Rough figures, taken from calculations and perturbed at random.

What does approximate DFT-HSE06 give for the transition level above valence band (+3/+2) of Sn on Hf's site next to interstitial Cu in monoclinic HfO2 (P21/c)? about 0.6 eV.
The short answer is that the approximate DFT-r2SCAN transition level above valence band (0/-1) for a pair made of a substitutional oxygen atom and a substitutional magnesium atom in diamond (carbon) is 1.47 eV.
Next is a pair made of an arsenic-site vacancy and a substitutional copper impurity at the gallium site in cubic gallium monoarsenide (remark: the host may rearrange around Cu_Ga–v_As(-3)), where approximate DFT-HSE06 puts the transition level above valence band (-1/-3) at about 1.18 eV.
For Al on Hf's site next to a vacancy of O in monoclinic HfO2 (P21/c), approximate PBE0 gives the transition level above valence band (-1/-2) as 5.8 eV.
This section concerns a pair made of a substitutional titanium impurity at the silicon site and silicon on the carbon site in 4H-carborundum, whose transition level above valence band (+1/0) in approximate DFT-r2SCAN is 0.3 eV.
System: a pair made of an interstitial beryllium atom and a substitutional iron impurity at the gallium site in hexagonal gallium mononitride; functional: approximate DFT-HSE06; transition level above valence band (+2/+1): about 0.7 eV.
Turning to C on O's site next to In on Ga's site in beta-Ga2O3 (C2/m), the approximate DFT-HSE06 transition level above valence band (-1/-2) amounts to about 3.76 eV.
For a substitutional fluorine impurity at the oxygen site in cubic scandium sesquioxide (Ia-3), the transition level above valence band (+1/0) at the approximate DFT-r2SCAN level of theory is about 4.54 eV.
At the approximate DFT-r2SCAN level, the transition level above valence band (+1/0) for a pair made of a substitutional zirconium impurity at the yttrium site and a substitutional calcium impurity at the yttrium site in cubic yttrium sesquioxide (Ia-3) is -0.39 eV.
